Machine-learning estimates for possibly hypothetical materials (not simulated directly):

We ran ML-DFT (r2SCAN) on MgCd2O3 (Cmcm) and found that its ε∞ (r2SCAN) is 4.28.
When zinc gallium oxide (Fd3̄m) is calculated with ML-DFT (r2SCAN), the ε∞ (r2SCAN) is 3.82.
When Ba₂AcTaO₆ (I4/m) is calculated with ML-DFT (r2SCAN), the ε_inf is 4.21.
We ran ML-r2SCAN and r2SCAN+rVV10 on ordered SrTe₀.₇₅Se₀.₂₅ (P2/c) and found that its ε_inf is 5.21.
We ran ML-DFT (r2SCAN) on Dy₂TiO₅ (Pnma) and found that its ε_inf is 4.18.
When aluminium antimonide (R3m) is calculated with ML-r2SCAN and r2SCAN+rVV10, the ε_inf is 10.2.
We ran ML-r2SCAN+rVV10 and HSE06 on CsMnAs (P4/nmm) and found that its ε_inf is 7.03.
When AgInP₂Se₆ (P3̄1c) is calculated with ML-DFT (r2SCAN), the ε∞ (r2SCAN) is 7.81.
When Si2SnSb4WSe8 (F-43m) is calculated with ML-hybrid DFT (HSE06), the ε_inf is 10.9.
We ran ML-DFT (r2SCAN) on Rb₂Ba₂(CO₃)₃ (Amm2) and found that its ε_inf is 2.58.
When C₈H₄F₃N (P2₁/c) is calculated with ML-hybrid DFT (HSE06), the ε_inf is 2.65.
We ran ML-hybrid DFT (HSE06) on HO₂ (Pbca) and found that its ε_inf is 2.39.